Machine-learning estimates, not calculations

We ran ML-estimated r2SCAN+rVV10 on a Hf(0001) (P63/mmc)/CoF2(101) (P42/mnm) junction (remark: this method failed a lab check: work of separation) and found that its work of separation is 3.09 J/m².

When a PtSe2(0001) (P-3m1)/Pt(111) (Fm-3m) junction is calculated with ML-estimated r2SCAN+rVV10, the work of separation is 1.59 J/m².

When a TaS3(10-1) (P21/m)/CoAl(110) (Pm-3m) junction is calculated with ML-estimated r2SCAN+rVV10, the work of separation is 1.17 J/m².

We ran ML-estimated r2SCAN+rVV10 on a PdCoO2(01-15) (R-3m)/Ru2B3(10-12) (P63/mmc) junction and found that its work of separation is 4.3 J/m².

When C2/m CuAl(001) on Fm-3m AgBr(100) is calculated with ML-estimated r2SCAN+rVV10 (remark: this method failed a lab check: work of separation), the work of separation is 1.35 J/m².

When an Au(100) (Fm-3m)/Ni3P(110) (I-4) junction is calculated with ML-estimated r2SCAN+rVV10, the work of separation is 2.58 J/m².

When a La10Si8O3(10-10) (P6/mmm)/BaTiF6(01-12) (R-3m) junction is calculated with ML-estimated r2SCAN+rVV10 (remark: this method failed a lab check: work of separation), the work of separation is 1.05 J/m².

We ran ML-estimated r2SCAN+rVV10 on a BaO(100) (Fm-3m)/HfO2(001) (P42/nmc) junction and found that its work of separation is 0.45 J/m².

We ran ML-estimated r2SCAN+rVV10 on a Tc(0001) (P63/mmc)/La10Si8O3(10-10) (P6/mmm) junction and found that its work of separation is 3.14 J/m².

We ran ML-estimated r2SCAN+rVV10 on F-43m NiMnSb(111) on P63/mmc TaS2(0001) and found that its work of separation is 2.04 J/m².

When a PdCoO2(01-12) (R-3m)/Ag2SiS3(001) (P21/c) junction is calculated with ML-estimated r2SCAN+rVV10 (remark: this method failed a lab check: work of separation), the work of separation is 0.64 J/m².

We ran ML-estimated r2SCAN+rVV10 on a Pt(100) (Fm-3m)/MgPd(111) (Pm-3m) junction and found that its work of separation is 3.72 J/m².

When a Ni(001)/V-ended V3Si(001) stack is calculated with ML-estimated r2SCAN+rVV10 (remark: this method has passed no lab check, and failed one on pairs that react), the work of separation is 5.02 J/m².

When Fm-3m Pt(110) on P4/mbm Ta3B2(110) is calculated with ML-estimated r2SCAN+rVV10, the work of separation is 5.79 J/m².

When a Cu(111)/SrMoO4(001) stack is calculated with ML-estimated r2SCAN+rVV10 (remark: this method failed a lab check: a work of adhesion's change between two substrates), the work of separation is 0.64 J/m².

We ran ML-estimated r2SCAN+rVV10 on a Pt(111) (Fm-3m)/InI(001) (Cmcm) junction (remark: this method failed a lab check: work of separation) and found that its work of separation is 1.42 J/m².

When a Ca(001)/B-ended W2B(001) stack is calculated with ML-estimated r2SCAN+rVV10 (remark: this method has passed no lab check, and failed one on pairs that react), the work of separation is 2.44 J/m².

When a V(110) (Im-3m)/MoB(001) (I41/amd) junction is calculated with ML-estimated r2SCAN+rVV10, the work of separation is 5.85 J/m².

We ran ML-estimated r2SCAN+rVV10 on I4/mmm MoSi2(101) on P6/mmm TaB2(10-11) and found that its work of separation is 3.74 J/m².

We ran ML-estimated r2SCAN+rVV10 on P63/mmc WS2(0001) on P21/c LaTaO4(001) and found that its work of separation is 0.42 J/m².

When a PrMg(100) (Pm-3m)/CuInTe2(103) (I-42d) junction is calculated with ML-estimated r2SCAN+rVV10 (remark: this method failed a lab check: work of separation), the work of separation is 2.08 J/m².

We ran ML-estimated r2SCAN+rVV10 on a Co(10-10) (P63/mmc)/BaCu2Se2(101) (Pnma) junction (remark: this method failed a lab check: work of separation) and found that its work of separation is 1.92 J/m².

We ran ML-estimated r2SCAN+rVV10 on a Pt2Ge3(001) (Pnma)/Sr4As2O(001) (I4/mmm) junction (remark: this method failed a lab check: work of separation) and found that its work of separation is 1.27 J/m².

When a HoHg(111) (Pm-3m)/TaSb2(001) (C2/m) junction is calculated with ML-estimated r2SCAN+rVV10, the work of separation is 2.73 J/m².